| Compound | Symmetry | Method | Result |
|---|---|---|---|
| BiAcO2Te | I4mm | ML-DFT (r2SCAN) | polaronic binding energy of a conduction electron 35 meV |
| Pd3Ca2SiAs4 | P-4m2 | ML-DFT (r2SCAN) | mean atomic volume 19.2 Å³ per atom |
| Sc2Fe3Cu | P63/mmc | ML-DFT (r2SCAN) | imaginary dielectric function ε2(633 nm) 19.5 |
| IrZrP | P21/m | ML-DFT (r2SCAN) | best-axis ρλ 23.1 ×10⁻¹⁶ Ω m² |
| TaNbCrO6 | P-31c | ML-r²SCAN+U shifted to the HSE06 gap | RI at 589 nm 2.49 |
| Sc4In6Te8Se5 | R-3m | ML-r²SCAN+rVV10 | bulk-to-shear modulus ratio 2.12 |
| Al12Mg2Ca7O27 | Pca21 | ML-hybrid DFT (HSE06) | clamped-ion polarisability 44.6 Å³ per formula unit |
| YSr2Tl3O8 | Pmc21 | ML-DFT (r2SCAN) | estimated volume deformation potential of the minimum direct band gap -2.31 eV |
| BeMgBH7 | I212121 | ML-r²SCAN shifted to the HSE06 gap | refractive index along the c axis at 589 nm 1.67 |
| Zn3VTiTaNd3 | P-1 | ML-DFT (r2SCAN) | bulk-to-shear modulus ratio 2.49 |
| Zn5CuTi6 | Cmmm | ML-DFT (r2SCAN) | mean atomic volume 15.1 Å³ per atom |
| SnRh4P3 | Pm | ML-DFT (r2SCAN) | lowest-energy plasmon 21.0 eV |